Compound & Method & Remark & Real part of the refractive index at 633 nm \\
\hline
amorphous Si64B36 oxynitride with 25% N & ML-r2SCAN with HSE06's shift & a learned potential made the glass; this method failed a lab check & 1.580 \\
Hf$_{0.68}$Zr$_{0.18}$Ti$_{0.14}$O$_{2}$ glass & ML-r2SCAN with HSE06's shift & a learned potential made the glass; this method failed a lab check & 2.153 \\
Bi$_{2}$O$_{3}$-SiO$_{2}$-TiO$_{2}$-Al$_{2}$O$_{3}$ glass (30.8 mol% SiO$_{2}$, 15.4 mol% TiO$_{2}$ and 1.5 mol% Al$_{2}$O$_{3}$, balance Bi$_{2}$O$_{3}$) & ML-r2SCAN with HSE06's shift & a learned potential made the glass; this method failed a lab check & 2.223 \\
P$_{2}$O$_{5}$/GeO$_{2}$-doped TiO$_{2}$ glass (4.2 mol% P$_{2}$O$_{5}$ and 4.2 mol% GeO$_{2}$) & ML-r2SCAN with HSE06's shift & a learned potential made the glass; this method failed a lab check & 2.303 \\
Zr$_{0.73}$Te$_{0.27}$O$_{2}$ glass & ML-r2SCAN with HSE06's shift & a learned potential made the glass; this method failed a lab check & 2.159 \\
amorphous Al51Zr26Y23 oxide & ML-r2SCAN with HSE06's shift & a learned potential made the glass; this method failed a lab check & 1.901 \\
amorphous Si57Na32Mg11 oxide & ML-r2SCAN with HSE06's shift & a learned potential made the glass; this method failed a lab check & 1.503 \\
Al$_{2}$O$_{3}$-Y$_{2}$O$_{3}$-K$_{2}$O-P$_{2}$O$_{5}$ glass (24 mol% Y$_{2}$O$_{3}$, 18 mol% K$_{2}$O and 17 mol% P$_{2}$O$_{5}$, balance Al$_{2}$O$_{3}$) & ML-r2SCAN with HSE06's shift & a learned potential made the glass; this method failed a lab check & 1.653 \\
amorphous Hf58Si24Ta18 oxide & ML-r2SCAN with HSE06's shift & a learned potential made the glass; this method failed a lab check & 1.945 \\
amorphous W58S39Ga3 oxide & ML-r2SCAN with HSE06's shift & a learned potential made the glass; this method failed a lab check & 1.818 \\
amorphous Y47Al36Hf17 oxide & ML-r2SCAN with HSE06's shift & a learned potential made the glass; this method failed a lab check & 1.907 \\
amorphous Mg60Al40 oxynitride with 28% N & ML-r2SCAN with HSE06's shift & a learned potential made the glass; this method failed a lab check & 1.820 \\
amorphous Ta55Sr25Ba20 oxide & ML-r2SCAN with HSE06's shift & a learned potential made the glass; this method failed a lab check & 1.908 \\
Ga$_{0.77}$B$_{0.17}$Mg$_{0.06}$O$_{1.16}$N$_{0.21}$ glass & ML-r2SCAN with HSE06's shift & a learned potential made the glass; this method failed a lab check & 1.878 \\
La$_{2}$O$_{3}$-HfO$_{2}$-SiO$_{2}$ glass (35.1 mol% La$_{2}$O$_{3}$ and 14.9 mol% SiO$_{2}$, balance HfO$_{2}$) & ML-r2SCAN with HSE06's shift & a learned potential made the glass; this method failed a lab check & 2.009 \\
amorphous C66Al34 at 2.660 g/cm³ & ML-r2SCAN with HSE06's shift & a learned potential made the glass; this method failed a lab check & 2.99 \\
Si$_{0.76}$W$_{0.24}$O$_{1.74}$N$_{0.33}$ glass & ML-r2SCAN with HSE06's shift & a learned potential made the glass; this method failed a lab check & 1.714 \\
CaO-SiO$_{2}$ glass (44 mol% SiO$_{2}$, balance CaO) & ML-r2SCAN with HSE06's shift & a learned potential made the glass; this method failed a lab check & 1.666 \\
B$_{0.6}$Bi$_{0.4}$O$_{0.6}$N$_{0.6}$ glass & ML-r2SCAN with HSE06's shift & a learned potential made the glass; this method failed a lab check & 2.193 \\
amorphous Te53Zr34Si13 oxide & ML-r2SCAN with HSE06's shift & a learned potential made the glass; this method failed a lab check & 2.042 \\
amorphous Si76Ti20B4 oxide & ML-r2SCAN with HSE06's shift & a learned potential made the glass; this method failed a lab check & 1.585 \\
Ta$_{2}$O$_{5}$-Al$_{2}$O$_{3}$-ZrO$_{2}$ glass (34.5 mol% Al$_{2}$O$_{3}$ and 27.6 mol% ZrO$_{2}$, balance Ta$_{2}$O$_{5}$) & ML-r2SCAN with HSE06's shift & a learned potential made the glass; this method failed a lab check & 1.974 \\
Sr$_{0.51}$Si$_{0.49}$O$_{0.76}$N$_{0.49}$ glass & ML-r2SCAN with HSE06's shift & a learned potential made the glass; this method failed a lab check & 1.836 \\
amorphous Si48Zr34Al18 oxide & ML-r2SCAN with HSE06's shift & a learned potential made the glass; this method failed a lab check & 1.734 \\
amorphous Hf54Mg22Sr14La10 oxide & ML-r2SCAN with HSE06's shift & a learned potential made the glass; this method failed a lab check & 1.963 \\
amorphous Ti68Zr21Ta11 oxide & ML-r2SCAN with HSE06's shift & a learned potential made the glass; this method failed a lab check & 2.349 \\
Ta$_{0.75}$Ca$_{0.25}$O$_{1.08}$N$_{0.69}$ glass & ML-r2SCAN with HSE06's shift & a learned potential made the glass; this method failed a lab check & 2.313 \\
Al$_{2}$O$_{3}$-SiO$_{2}$-SrO glass (18.6 mol% SiO$_{2}$ and 11.9 mol% SrO, balance Al$_{2}$O$_{3}$) & ML-r2SCAN with HSE06's shift & a learned potential made the glass; this method failed a lab check & 1.652 \\
amorphous Si88Sb10Al2 oxide & ML-r2SCAN with HSE06's shift & a learned potential made the glass; this method failed a lab check & 1.521 \\
amorphous In64Si29Zr7 oxide & ML-r2SCAN with HSE06's shift & a learned potential made the glass; this method failed a lab check & 1.914 \\
P$_{2}$O$_{5}$-doped ZrO$_{2}$ glass (2.6 mol% P$_{2}$O$_{5}$) & ML-r2SCAN with HSE06's shift & a learned potential made the glass; this method failed a lab check & 2.174 \\
amorphous B91Nb9 oxide & ML-r2SCAN with HSE06's shift & a learned potential made the glass; this method failed a lab check & 1.563 \\